Estimates for ideal, clean interfaces

crystal, theory, remark, work of separation [J/m²]
ilmenite-type calcium stannate (10-14) on a cubic lanthanum oxide (110) substrate, ML-r²SCAN+rVV10, -, 1.46
I4/mcm CoSn2(100) on Pn-3m Cu2O(111), ML-r²SCAN+rVV10, this method failed a lab check: work of separation, 1.39
Fm-3m Co2MnGa(100) on Pnma SrZrO3(010), ML-r²SCAN+rVV10, this method failed a lab check: work of separation, 2.16
double perovskite tricalcium tungstate (001) on a cubic magnesium sulfide (100) substrate, ML-r²SCAN+rVV10, -, 0.91
L12 ThRh₃(110) on a fcc platinum(111) substrate, ML-r²SCAN+rVV10, -, 4.18
P-3m1 HfTe2(0001) on Pm-3m ScPt(111), ML-r²SCAN+rVV10, -, 1.17
tetragonal dihafnium silicide (101) on a tetragonal dicobalt boride (211) substrate, ML-r²SCAN+rVV10, -, 4.19
cubic lanthanum hexaboride (111) on an orthorhombic YGe₃(001) substrate, ML-r²SCAN+rVV10, -, 1.43
orthorhombic perovskite sodium magnesium fluoride (010) on a cubic silver chloride (100) substrate, ML-r²SCAN+rVV10, -, 0.73
α-MoGe₂(001) on a rhombohedral trinickel diselenide (10-11) substrate, ML-r²SCAN+rVV10, -, 1.87
rock-salt potassium hydride (100) on a trigonal CaCd₂Sb₂(0001) substrate, ML-r²SCAN+rVV10, -, 0.74
hexagonal nickel nitride (11-21) on a cubic lanthanum dihydride (111) substrate, ML-r²SCAN+rVV10, -, 2.77
Fm-3m LaTe(100) on Pm-3m SrTiO3(100), ML-r²SCAN+rVV10, this method failed a lab check: work of separation, 1.24
interface between cerium(001) and Ta-terminated tantalum diboride (0001) (aluminium diboride type), ML-r²SCAN+rVV10, "this method has passed no lab check, and failed one on pairs that react", 3.52
hexagonal pentatitanium trisilicide (10-11) on a FeB-type zirconium monogermanide (010) substrate, ML-r²SCAN+rVV10, -, 3.17
B2 ErMg(110) on a hexagonal tungsten mononitride (10-10) substrate, ML-r²SCAN+rVV10, -, 3.26
Fm-3m SrS(100) on F-43m BeTe(100), ML-r²SCAN+rVV10, -, 0.72
P63/mmc NbSe2(0001) on Cmcm CaAg(111), ML-r²SCAN+rVV10, -, 1.85
Pm-3m LaSn3(111) on F-43m AlP(111)A, ML-r²SCAN+rVV10, this method failed a lab check: work of separation, 1.38
L21 Co₂FeAl(110) on a cubic Li₂AgSb(110) substrate, ML-r²SCAN+rVV10, this method failed a lab check: work of separation, 2.07
P-31m Ta2N(0001) on Fm-3m ZrO2(110), ML-r²SCAN+rVV10, this method failed a lab check: work of separation, 2.61
rhombohedral PdCoO₂(01-15) on a hexagonal Zr₅Al₃C(0001) substrate, ML-r²SCAN+rVV10, -, 4.32
C15 NdPt₂(110) on a hexagonal zirconium diboride (10-11) substrate, ML-r²SCAN+rVV10, -, 3.33
bcc sodium(100) on a cubic magnesium sulfide (100) substrate, ML-r²SCAN+rVV10, this method failed a lab check: work of separation, 0.39
cubic boron phosphide (110) on a Th3P4-type Th₃Sb₄(110) substrate, ML-r²SCAN+rVV10, -, 1.5
interface between lanthanum(001) and lithium carbonate (001) (zabuyelite type), ML-r²SCAN+rVV10, this method failed a lab check: a work of adhesion's change between two substrates, 0.43
L21 Co₂FeAl(100) on a cubic zirconium oxysulfide (100) substrate, ML-r²SCAN+rVV10, this method failed a lab check: work of separation, 2.71
B2 TiRe(100) on an α-V₃S(110) substrate, ML-r²SCAN+rVV10, -, 6.3
cubic dititanium carbide (111) on an orthorhombic SrSn(010) substrate, ML-r²SCAN+rVV10, -, 1.69
hexagonal Sc₅Ge₃(10-11) on a rhombohedral RbYS₂(10-14) substrate, ML-r²SCAN+rVV10, this method failed a lab check: work of separation, 1
cubic rubidium selenide (110) on a monoclinic yttrium tantalate (001) substrate, ML-r²SCAN+rVV10, -, 0.65
NaCl-type ThGe(100) on an orthorhombic potassium aurate (010) substrate, ML-r²SCAN+rVV10, this method failed a lab check: work of separation, 0.28